Approximate values: calculated results with some random noise added.

The valence band offset (InSe relative to GaS) obtained with approximate r2SCAN+rVV10 with HSE06 band edges for a bilayer with GaS on top of InSe (remark: this method failed a lab check: barrier for holes) is about 0.79 eV.
The E_mig within the (0 0 1) plane for vanadium hopping between interstitial positions in WS2 (P63/mmc, bulk 2H, charge state +2, unpaired electrons: 3) (remark: r2SCAN's barrier changed by -0.15 eV from the smaller supercell to the larger, so it may not be converged in the cell's size), according to approximate r2SCAN, is about 1.3 eV.
The approximate HSE06 value of the metastable transition level ε(2−/3−) measured down from the CBM for the Zn-vacancy pair (Zn_Ga–V_In) in ZnGaInO4 (P2/m, an ordered alloy) (remark: Zn_Ga–v_In can rearrange into a lower defect) is 1.6 eV.
We report the approximate HSE06 transition level ε(0/−) measured down from the CBM for the C-Ge pair (C_Si–Ge_Si) in beta-Si3N4 as about 1.20 eV.
The table lists the approximate HSE06 association energy (positive means attraction) for neutral defects for the vacancy-H pair (V_Se–H_i) in 2H-WSe2 (P63/mmc) as about 2.0 eV.
For reference, the approximate r2SCAN (Ansatz, relaxing) segregation energy normalized by the number of defects for a Σ = 13 (510) molybdenum grain boundary with S inserted in cavity 1 and a second S in place of the tightly packed Mo atom is -2.55 eV.
Within approximate r2SCAN, the energy to move the impurity from the main interface site to the Ga site in the fifth GaN atomic layer for interfacial Mn occupying Ga or In lattice sites in the In0.25Ga0.75N/GaN(0001) heterostructure (2.85×10¹⁴ per cm²) (remark: a nearly equal site gives another shift) comes to about 0.2 eV.
For ZnSe1−xTex (x = 0.1875)/In0.0625Al0.4375Ga0.5P0.75Sb0.25, coherently strained to (110)-oriented Ge, the valence band offset (ZnSe0.8125Te0.1875 relative to In0.0625Al0.4375Ga0.5P0.75Sb0.25) expected from approximate HSE06 + SOC is -0.4 eV.
If you need the conduction band offset (Mo0.75W0.25S2 relative to MoSe2) for a bilayer with MoxW1−xS2 (x = 0.75) on top of MoSe2, approximate r2SCAN+rVV10 with HSE06 band edges gives about -0.1 eV.
[approximate HSE06] The association energy (positive means attraction) for neutral defects for Al on Ti's site next to Na on Sr's site in tetragonal SrTiO3 (I4/mcm) (remark: sensitive to the host's soft mode; the perfect host can distort, which the reference lacks; the host may rearrange around Al_Ti–Na_Sr(0)) is 0.9 eV.
Density functional theory with approximate r2SCAN+rVV10 with HSE06 band edges puts the conduction band offset (SrWO4 relative to NiSi3P4) for I41/a SrWO4(001) on I-42m NiSi3P4(100) at about 2.3 eV.
Evaluating the migration barrier along [1 0 1] for Mo migration by the interstitial mechanism in HfO2 (P21/c, monoclinic, charge +2, unpaired electrons: 2) with approximate HSE06 gives about 2.54 eV.
